Approximate values: calculated results with some random noise added.

For amorphous SiO2 covered by GaW (remark: a learned potential made the glass), the approximate r2SCAN rigid work of separation is 0.22 J/m^2.
The short answer is that the approximate r2SCAN rigid work of separation for RuSn on amorphous Al2O3 (remark: a learned potential made the glass) is 0.96 J/m^2.
The approximate r2SCAN+rVV10 with HSE06 band edges ΔE_v (CdPSe3 relative to SnSe2) for SnSe2 on CdPSe3 (remark: this method failed a lab check: barrier for holes) is about 0.2 eV.
For diffusion of interstitial P in monoclinic HfO2 (singly negative), the approximate r2SCAN E_m (3D, upper bound) is about 2.69 eV.
